Values estimated by a neural network for materials that may not exist.

Calculations on MgZnGa2O5 (P-1, triclinic) with ML-DFT (r2SCAN) yield a Frohlich constant for electrons of 1.29.

With ML-DFT (r2SCAN), we obtain for Na2ZnP2O7 (P-1, triclinic) a Frohlich constant for electrons of 3.22.

Calculations on walstromite (BaCa2Si3O9) with ML-DFT (r2SCAN) yield a Frohlich constant for electrons of 2.71.

With ML-r²SCAN+rVV10 and r²SCAN, we obtain for CaLaAsS (R3m, rhombohedral) a Frohlich constant for electrons of 0.96.

Calculations on Cu2MgSiSe3S (Cc) with ML-DFT (r2SCAN) yield a Frohlich constant for electrons of 0.299.

Calculations on BiSb2O4F (P3_2, trigonal) with ML-DFT (r2SCAN) yield a Frohlich constant for electrons of 3.00.

Calculations on La5Sb2O10I (C2/m, monoclinic) with ML-DFT (r2SCAN) yield a Frohlich constant for electrons of 3.69.

With ML-DFT (r2SCAN), we obtain for NaBa3SbSe6 (Pc) a Frohlich constant for electrons of 2.04.

With ML-DFT (r2SCAN), we obtain for BiLa2O4F (P32) a Frohlich constant for electrons of 3.9.

With ML-DFT (r2SCAN), we obtain for KCa(CO3)F (P-62m, hexagonal) a Frohlich constant for electrons of 4.4.

Calculations on RbH2PO4 (P2_1, monoclinic) with ML-DFT (r2SCAN) yield a Frohlich constant for electrons of 3.63.

With ML-r²SCAN+rVV10 and r²SCAN, we obtain for Be2PoTe (P3m1) a Frohlich constant for electrons of 0.192.

Calculations on Sr3PN (Imma, orthorhombic) with ML-r²SCAN+rVV10 and r²SCAN yield a Frohlich constant for electrons of 1.40.

Calculations on BaHg2Si3O9 (P-1) with ML-DFT (r2SCAN) yield a Frohlich constant for electrons of 2.84.

Calculations on Th3O4Te2 (I4/mmm, tetragonal) with ML-r²SCAN+rVV10 and r²SCAN yield a Frohlich constant for electrons of 1.89.

With ML-DFT (r2SCAN), we obtain for NaH (Fm-3m, cubic) a Frohlich constant for electrons of 1.66.

With ML-DFT (r2SCAN), we obtain for Ag3In2AlSe6 (I-4) a Frohlich constant for electrons of 0.302.

Calculations on MnCu2GeS6 (Cc, monoclinic) with ML-DFT (r2SCAN) yield a Frohlich constant for electrons of 0.47.

Calculations on OAs4 (P4_12_12, tetragonal) with ML-DFT (r2SCAN) yield a Frohlich constant for electrons of 0.49.

Calculations on LiPrO2 (I4_1/amd, tetragonal) with ML-DFT (r2SCAN) yield a Frohlich constant for electrons of 2.46.

Calculations on BN2F5 (Immm, orthorhombic) with ML-r²SCAN+rVV10 and r²SCAN yield a Frohlich constant for electrons of 7.5.

Calculations on NaRb2AsO4 (Pmn2_1, orthorhombic) with ML-DFT (r2SCAN) yield a Frohlich constant for electrons of 3.45.

Calculations on C10H17N5O5 (P2_1, monoclinic) with ML-DFT (r2SCAN) yield a Frohlich constant for electrons of 7.5.

Calculations on P2Ge2S5 (Immm, orthorhombic) with ML-r²SCAN+rVV10 and r²SCAN yield a Frohlich constant for electrons of 1.23.